Machine-learning estimates, not calculations

4H-SiC, -4 state of the Sr_C–V_C complex
functional: ML-predicted r2SCAN
activation energy for migration: 4.26 eV